ML estimates for known or invented materials (not simulated directly):

Calculations on a (100)-oriented AcCrOS2 surface (No. 62) (from the bulk band edges) with ML-r2SCAN yield an ionization potential of 5.09 eV.